Machine-learning estimates.

With ML-DFT (r2SCAN), we obtain for the (102) surface of Au2Cu (I4/mmm) a surface energy γ of 1.0 J m-2.